Approximate values from a learned model for materials that may not exist (not calculations):

interface of Ge0.46875Si0.53125 with Ge on a (001) Si0.78125Ge0.21875 substrate; ML-HSE06+SOC (remark: this method failed a lab check); VBO (Si0.53125Ge0.46875 − Ge): -0.57 eV
BaSi6ON8 (Imm2); ML-DFT-r2SCAN; hole effective mass: 2.23 m₀
tetragonal Zr2Ti2Cd6F9 (I4/mmm), (1 1 6) facet; ML-DFT-r2SCAN; WF: 3.56 eV
MgCdGe2As2P2 (C2); ML-DFT-HSE06; estimated E_gap: 1.60 eV
68.4SiO2–31.6Y2O3 glass (mol%); ML-DFT-r2SCAN (remark: a learned potential made the glass); formation energy: -3.35 eV/atom
TiSnF6 (P2/c), at 300 K; ML-r²SCAN+rVV10; isotopically pure lattice thermal conductivity: 1.23 W/m-K
amorphous Nb40K34Si13Cu13 oxide; ML-DFT-r2SCAN (remark: a learned potential made the glass); ε_s: 11.7
rhombohedral V2GaN (R3m), (20-25) facet; ML-DFT-r2SCAN; WF: 3.92 eV
interface of BaTiO3 with Pb0.5Sr0.5HfO3 on a (001) SrHf0.5Sn0.5O3 substrate; an ML model of a dielectric-dependent hybrid+SOC (remark: this method failed a lab check); CBO (Sr0.5Pb0.5HfO3 − BaTiO3): 1.64 eV
trigonal Ho2O2S (P-3m1); ML-DFT-r2SCAN; high-frequency dielectric constant ε_∞: 4.72
F-43m InP(110) on P63mc BeO(11-20); ML-r²SCAN+rVV10 with HSE06 band edges; VBO (InP − BeO): 3.20 eV
zircon-type NbBO4(100) deposited on tetragonal Ba2ZrO4(001); ML-r²SCAN+rVV10 (remark: this method failed a lab check); work of separation: 0.58 J/m2